- amorphous (Nb2O5)0.73(P2O5)0.27: ML-r2SCAN+rVV10 (remark: a learned potential made the glass) density 3.70 g/cm³
- amorphous (SiO2)0.47(SnO2)0.32(GeO2)0.21: ML-r2SCAN+rVV10 (remark: a learned potential made the glass) density 3.80 g/cm³